Surrogate-model predictions

Compound & Method & Remark & W$_{sep}$ [J m-2] \\
\hline
Cmcm TiSi$_2$(001) on a F$\bar{4}$3m GaAs(110) substrate & ML-estimated r²SCAN+rVV10 & this method failed a lab check: work of separation & 1.09 \\
I4/mmm Ca2ZnN2(001) on Pnma TlAgTe(100) & ML-estimated r²SCAN+rVV10 & - & 0.52 \\
Sc(0001) on LiTaO3(10−10) (lithium niobate structure) & ML-estimated r²SCAN+rVV10 & this method failed a lab check: a work of adhesion's change between two substrates & 2.29 \\
Li(110) on Zr-ended SrZrO3(101) (orthorhombic perovskite structure) & ML-estimated r²SCAN+rVV10 & this method failed a lab check: a work of adhesion's change between two substrates & 1.13 \\